Values estimated by a neural network for real and hypothetical materials (not calculations):

We ran ML-r2SCAN on MgF2 (Fm-3m) and found that its mean linear thermal expansion at 300 K is 16.6 ppm/K.
We ran ML-r²SCAN, quasi-harmonic to first order on Ba4TlBi4S4O10 (No. 14) and found that its mean linear thermal expansion at 300 K by r2SCAN is 13.1 10⁻⁶/K.
When RhAs3 (rhodium triarsenide) (No. 62) is calculated with ML-r2SCAN, the mean linear thermal expansion at 300 K is 7.9 ppm/K.
When Be4Cr3GaO12 (P4/nmm) is calculated with ML-r²SCAN, quasi-harmonic to first order, the mean linear thermal expansion at 300 K by r2SCAN is 5.7 10⁻⁶/K.